# Machine-learning estimates (not simulated directly)

Si4Ir6O19 in R3m by ML-hybrid DFT (HSE06) => predicted energy gap 0.2 eV
trigonal SrMg2As2(0001)/cubic CaS(100) junction by ML-r²SCAN+rVV10 with HSE06 band edges => valence band offset of the film with respect to the substrate 1.7 eV
In0.8125Ga0.1875As0.3125P0.6875/In0.625Al0.375As on InAs(001) by ML-HSE06 with spin–orbit coupling (remark: this method failed a lab check) => valence band offset of the first layer with respect to the second layer 0.0 eV
glassy AsS4 by ML-r²SCAN+D3 (remark: a learned potential made the glass) => predicted E_gap (excl. tail states) 2.2 eV